{"formula": "In (001)/single-layer SnS2 junction", "xc": "ML-r2SCAN+rVV10", "unrelaxed work of adhesion [J/m^2]": 0.86}
{"formula": "monolayer WSi2N4 on Ni(100)", "xc": "ML-r2SCAN+rVV10", "unrelaxed work of adhesion [J/m^2]": 0.78}